Ag1 Bi1 Se1 Te1 [No. 176] | ML-r2SCAN+rVV10 | effective mass of holes: 0.74 mₑ
Ac(CN2)Cl [P-31c] | ML-DFT (r2SCAN) | effective mass of holes: 1.96 mₑ